Recall that the ML-estimated static dielectric constant of Sn0.59Pb0.41Se is 857.

Recall that the ML-estimated static dielectric constant of Ba1 Mn1 O4 Si1 is 9.4.

Recall that the ML-estimated static dielectric constant of MgP2SnO8 is 10.4.

Recall that the ML-estimated static dielectric constant of Ba1 F8 Na2 Se2 is 7.8.

Recall that the ML-estimated static dielectric constant of O6 Pr1 Sr2 Ta1 is 18.2.

Recall that the ML-estimated static dielectric constant of Ba0.97Ca0.03ZrO3 is 65.

Recall that the ML-estimated static dielectric constant of Ca1 O7 Si2 Sr2 is 12.0.

Recall that the ML-estimated static dielectric constant of Ba2GdTaS6 is 14.9.